Parameter used for Cr3La0.95Nd0.05O6 (No. 62) — ML-estimated energy gap: 2.59 electronvolts